Surrogate-model predictions

estimated r²SCAN+rVV10 run on LaCu2(10-10) [P6/mmm] on a MoTe2(0001) [P6_3/mmc] substrate (remark: this method failed a lab check: work of separation) finished: separation work = 1.03 J m-2
estimated r²SCAN+rVV10 run on ZrGe(001) [Pnma] on an Ir(111) [Fm-3m] substrate finished: separation work = 3.98 J m-2
estimated r²SCAN+rVV10 run on GaS(0001) [P6_3/mmc] on an Al2O3(0001) [R-3c] substrate finished: separation work = 0.37 J m-2
estimated r²SCAN+rVV10 run on CaO2(001) [I4/mmm] on a KInTe2(110) [I4/mcm] substrate finished: separation work = 0.53 J m-2
estimated r²SCAN+rVV10 run on Im-3m Li(100) on P4/mmm MnIr(101) finished: separation work = 2.39 J m-2
estimated r²SCAN+rVV10 run on C2/c Nb2O5(100) on I4/mmm Ba2ZrO4(110) finished: separation work = 1.21 J m-2
estimated r²SCAN+rVV10 run on Pd(111) [Fm-3m] on a FeBO3(0001) [R-3c] substrate (remark: this method failed a lab check: work of separation) finished: separation work = 1.23 J m-2
estimated r²SCAN+rVV10 run on MoGe2(101) [Pnma] on a Ge2ON2(110) [Cmc2_1] substrate (remark: this method failed a lab check: work of separation) finished: separation work = 1.86 J m-2
estimated r²SCAN+rVV10 run on ZnSiAs2(100) [I-42d] on a CaZrO3(010) [Pnma] substrate finished: separation work = 0.71 J m-2
estimated r²SCAN+rVV10 run on Pn-3m Ag2O(110) on I222 Ag2BaSnS4(001) finished: separation work = 1 J m-2
estimated r²SCAN+rVV10 run on Mo3Te4(10-11) [R-3] on a TbHg(110) [Pm-3m] substrate finished: separation work = 1.68 J m-2
estimated r²SCAN+rVV10 run on film of Ca(111) on N-terminated δ-MoN-type MoN(11−20) (remark: this method has passed no lab check, and failed one on pairs that react) finished: ideal work of separation (W_sep) = 2.64 J m-2
estimated r²SCAN+rVV10 run on TeO2(101) [P4_12_12] on a RbSmSe2(10-14) [R-3m] substrate finished: separation work = 0.73 J m-2
estimated r²SCAN+rVV10 run on Er(0001) [P6_3/mmc] on a MoSi2(110) [I4/mmm] substrate finished: separation work = 3.62 J m-2
estimated r²SCAN+rVV10 run on Zr(10-10) [P6_3/mmc] on a LuIr2(110) [Fd-3m] substrate finished: separation work = 4.78 J m-2
estimated r²SCAN+rVV10 run on Cs2ZrCl6(111) [Fm-3m] on a Cu2MgSiS4(010) [Pmn2_1] substrate finished: separation work = 0.27 J m-2
estimated r²SCAN+rVV10 run on CrB(010) [Cmcm] on a Ti5Si3(10-10) [P6_3/mcm] substrate finished: separation work = 5.23 J m-2
estimated r²SCAN+rVV10 run on Cd(0001) [P6_3/mmc] on a Sm2O2Se(01-11) [P-3m1] substrate (remark: this method failed a lab check: work of separation) finished: separation work = 0.52 J m-2
estimated r²SCAN+rVV10 run on YSi2(001) [I4_1/amd] on a LaCuO3(11-20) [R-3c] substrate finished: separation work = 3.75 J m-2
estimated r²SCAN+rVV10 run on FeP2(101) [Pnnm] on an AgLaOS(001) [P4/nmm] substrate finished: separation work = 1.48 J m-2
estimated r²SCAN+rVV10 run on I4/mcm CuAl2(101) on R-3m Ba3Nb2O8(01-12) (remark: this method failed a lab check: work of separation) finished: separation work = 0.91 J m-2
estimated r²SCAN+rVV10 run on Fm-3m Co2FeAl(111) on P4/mmm BaNb4O6(001) finished: separation work = 2.18 J m-2
estimated r²SCAN+rVV10 run on Pm-3m TbZn(110) on Fm-3m Ir(111) finished: separation work = 4.29 J m-2
estimated r²SCAN+rVV10 run on Ru2Si(010) [Pnma] on an Ag2BaSnS4(100) [I222] substrate (remark: this method failed a lab check: work of separation) finished: separation work = 1.94 J m-2
estimated r²SCAN+rVV10 run on TaSi2(0001) [P6_422] on a HfS2(0001) [P-3m1] substrate (remark: this method failed a lab check: work of separation) finished: separation work = 0.74 J m-2
estimated r²SCAN+rVV10 run on Si(111) [Fd-3m] on a Ca2SnO4(010) [Pbam] substrate finished: separation work = 2.58 J m-2
estimated r²SCAN+rVV10 run on Pm-3n Mo3Si(100) on Fm-3m Pt(111) finished: separation work = 4.85 J m-2
estimated r²SCAN+rVV10 run on Fm-3m Ni(111) on R-3m YOF(01-12) (remark: this method failed a lab check: work of separation) finished: separation work = 1.15 J m-2
estimated r²SCAN+rVV10 run on YH2(111) [Fm-3m] on a Ti5Al2C3(0001) [R-3m] substrate finished: separation work = 2.28 J m-2
estimated r²SCAN+rVV10 run on Fe3C(110) [Pnma] on a Ta2AlC(0001) [P6_3/mmc] substrate finished: separation work = 4.81 J m-2
estimated r²SCAN+rVV10 run on HfTe5(010) [Cmcm] on an InTe(111) [Fm-3m] substrate finished: separation work = 0.33 J m-2
estimated r²SCAN+rVV10 run on Fe3O4(111) [Fd-3m] on a Ti3Al(0001) [P6_3/mmc] substrate finished: separation work = 3.56 J m-2